Machine-learning estimates for known or invented materials (not calculations)

amorphous Te58Sb31Ga11 was studied in ML-r²SCAN+rVV10 (remark: a learned potential made the glass), where its Young's modulus E equals 22 GPa.
the (001) V15P64S surface (C2, No. 5) was studied in ML-r2SCAN meta-GGA, where its fluorine adsorption energy calculated with the r²SCAN functional equals -0.8 eV.
Within ML-r²SCAN+rVV10, amorphous Si74Ga19Sb7 (remark: a learned potential made the glass) is found to have a Young's modulus E of 93 GPa.
amorphous Co56Fe24B14Ta6 was studied in ML-r2SCAN meta-GGA (remark: a learned potential made the glass), where its ρ equals 9.1 g/cm³.
Within ML-r2SCAN meta-GGA, PdGa5 in contact with 3C-SiC(110) is found to have an interface energy per unit area of 1.7 J/m2.
Within ML-r²SCAN+rVV10, Rb2SeBr4Cl2 (P-4, No. 81) is found to have a predicted energy band gap of 2.0 eV.
Within ML-r2SCAN meta-GGA, C solute in Pd at 500 K is found to have a free energy change per solute atom on segregation from the bulk to grain boundaries of -0.3 eV.
PbZr0.5Ti0.5O3/NaNbO3 grown on SrTiO3(001) was studied in an ML model of a dielectric-dependent hybrid + SOC (remark: this method failed a lab check), where its conduction band offset ΔE_c (positive if lower in PbZr0.5Ti0.5O3) equals -0.7 eV.
Tl2CaGeTe4 (I-42m, No. 121) was studied in ML-r²SCAN+rVV10, where its hole effective mass equals 0.5 m_0.
amorphous Co87B9Zr4 was studied in ML-r2SCAN meta-GGA (remark: a learned potential made the glass; the modulus is about 15% above a fully relaxed glass's), where its Young's modulus E equals 157 GPa.
SrSnO3/CaSnO3 grown on BaTiO3(001) was studied in an ML model of a dielectric-dependent hybrid + SOC (remark: this method failed a lab check), where its conduction band offset ΔE_c (positive if lower in SrSnO3) equals 0.2 eV.
Within ML-r2SCAN meta-GGA, a neutral Co vacancy in NdCoGe3 (Cmmm) (Co-rich) is found to have a defect formation enthalpy ΔH_f of 0.8 eV.
amorphous Ti89Mg11 oxynitride with 17% N was studied in an ML model of a learned potential, where its ρ equals 4.4 g/cm³.
Within ML-r²SCAN with HSE06 band edges, Ge-site Nd in alpha-Ge3N4 (remark: further charges may be stable; 4f levels left out) is found to have a (0/-1) charge transition level above the VBM of 1.0 eV.
amorphous Si72Al13La10B5 oxide was studied in ML-r²SCAN+rVV10 (remark: a learned potential made the glass), where its energy of formation from the elements equals -3.1 eV atom⁻¹.
amorphous As54Te34Se12 was studied in ML-r²SCAN+rVV10 (remark: a learned potential made the glass), where its energy of formation from the elements equals 0.1 eV atom⁻¹.
The (001) surface plane of Li5Ta3O10 (lithium tantalum oxide) (P-1, No. 2) (from the bulk band edges) was studied in ML-HSE06 hybrid DFT, where its VBM depth below vacuum equals 7.7 eV.
Within ML-HSE06 hybrid DFT, the (150) surface plane of AlF3 (aluminum fluoride) (C2/m, No. 12) (from the bulk band edges) is found to have a VBM depth below vacuum of 12.1 eV.
amorphous Si86Al8Y6 oxynitride with 37% N was studied in ML-r2SCAN meta-GGA (remark: a learned potential made the glass), where its form. energy equals -2.2 eV atom⁻¹.
Dy2Y2Cd4SeS9 (P4/nmm, No. 129) was studied in ML-r²SCAN+rVV10, where its bulk modulus K equals 78 GPa.
Al3Cu6AgRu21PtAu6 (P4/mnc, No. 128) was studied in ML-r2SCAN meta-GGA, where its predicted energy band gap equals 0.0 eV.
Within ML-r²SCANh, Ba8Cd8ZrTi15O48 (Imm2, No. 44) is found to have a predicted energy band gap of 3.7 eV.
Within ML-HSE06 + SOC, GaAsSb (25% Sb)/MgSeTe (6.25% Te) grown on InP(001) (remark: this method failed a lab check) is found to have a conduction band offset ΔE_c (positive if lower in GaAs0.75Sb0.25) of 0.7 eV.
Within ML-r2SCAN meta-GGA, a neutral Pu-site vacancy in K4ScPu3O8 (potassium scandium plutonium oxide) (R-3m, No. 166) (Pu-rich limit) is found to have a defect formation enthalpy ΔH_f of 3.7 eV.
MgAl2SiAs4 (P1) was studied in ML-r²SCANh, where its predicted energy band gap equals 2.2 eV.
Within ML-HSE06 + SOC, InAlP (93.75% In)/In0.125Al0.6875Ga0.1875As0.625Sb0.375 grown on InP(001) (remark: this method failed a lab check) is found to have a valence band offset ΔE_v (positive if lower in In0.125Al0.6875Ga0.1875As0.625Sb0.375) of -0.5 eV.
the Tl(0001)/HfO2(110) (polar orthorhombic hafnia type) interface was studied in ML-r²SCAN+rVV10 with HSE06 band edges, where its n-type Schottky barrier equals 2.5 eV.
Within ML-r2SCAN meta-GGA, intermetallic Be8PdPt3 (I4/mmm, No. 139) is found to have an intrinsic resistivity at 300 K of 9 μΩ·cm.
Within ML-r2SCAN meta-GGA, HfGe2 on Ga2AsP(110) is found to have an interface energy per unit area of 0.6 J/m2.
amorphous Al38Si32Nb21Ge9 oxide was studied in ML-r²SCAN with HSE06's shift (remark: a learned potential made the glass; this method failed a lab check), where its predicted Tauc gap equals 4.7 eV.
Within ML-r2SCAN meta-GGA, Rh3Sb5O12 (P-3, No. 147) is found to have an ε_inf of 6.5.
InH(HfN2) (P2_1/m, No. 11) was studied in ML-r2SCAN meta-GGA, where its average electron effective mass equals 0.6 m_0.